Crystal & Symmetry & Case & Functional & Remark & Result \\
\hline
Os(0001) on LaScO3(100) (orthorhombic perovskite structure) & - & - & ML-r2SCAN+rVV10 with HSE06 band edges & - & electron barrier 2.49 eV \\
Y$_{3}$IrO$_{6}$ & R-3 & interstitial Zn atom & an ML model of the study of a defect (r2SCAN, against HSE06's band edges) & further charges may be stable & defect's formation energy in mid-gap, under the growth that favours it 3.78 eV \\
AlGaN$_{2}$(10-10) with an ErZn$_{12}$ overlayer & - & - & ML-r2SCAN with HSE06 band edges & this method failed a lab check; 4f levels left out & electron barrier 1.94 eV \\
Cd$_{2}$Bi$_{6}$O$_{11}$ (111) & Cmc2$_{1}$ & - & ML-r²SCAN & - & ionization potential 5.11 eV \\
Sc$_{2}$Au$_{5}$F$_{21}$ & P-1 & - & ML-r²SCAN & - & hole mass 17.7 m_e \\
Sc$_{3}$AlFe$_{9}$Si$_{2}$Rh$_{5}$ (110) & P4/mbm & - & ML-r²SCAN & - & surface energy 2.12 J/m² \\
ZrNCl & Pmmn & - & ML-r2SCAN and r2SCAN+rVV10 & - & static dielectric constant 17.9 \\
Si0.84375Ge0.15625/Si0.46875Ge0.53125 on Ge(001) & - & - & ML-HSE06 + spin-orbit coupling & this method failed a lab check & hole barrier from the first layer into the second -0.17 eV \\
Zn$_{2}$Ga$_{2}$Sn$_{2}$Pd$_{3}$Au$_{3}$ (10-10) & P6$_{3}$mc & - & ML-r²SCAN & - & work function 4.49 eV \\
hexagonal MoS$_{2}$(0001) on TiSi$_{2}$(001) [Fddd] & - & - & ML-r2SCAN+rVV10 & this method failed a lab check & work of separation 0.78 J/m² \\
pyrochlore Lu$_{2}$Sn$_{2}$O$_{7}$ & - & Ag substitutional on Lu & ML-r2SCAN with HSE06 band edges & further charges may be stable & transition level above valence band (0/-1) 1.68 eV \\
Ru$_{3}$Sr on top of amorphous HfO$_{2}$, with 7 interfacial O atoms per nm² & - & - & ML-r²SCAN & a learned potential made the glass & unrelaxed work of separation 2.81 J/m² \\